# Estimates from a network trained on simulations (not first-principles results)

According to ML-DFT (PBEsol), a (0 1 0) slab of orthorhombic Hg2Au2Cu (No. 65) has a surface energy γ of 0.53 J m-2.

According to ML-hybrid DFT (HSE06), triclinic Ni2Sb2O7 (No. 1) has an estimated energy gap of 2.51 eV.

According to ML-r2SCAN+U, monoclinic CuH2S2O6 (No. 14) has an estimated energy gap of 2.32 eV.

According to ML-hybrid DFT (HSE06), Sn on Sb's site in Ba2ScSbO6 (Pc) (remark: further charges may be stable) has a (0/-) acceptor level above the valence band of 0.58 eV.